Machine-learning estimates, not calculations

| compound | system | functional | migration barrier [eV] |
|---|---|---|---|
| GaP (gallium monophosphide) | diffusion of the Si_Ga-V_Ga complex, charge state -2 | surrogate hybrid DFT (HSE06) | 2.68 |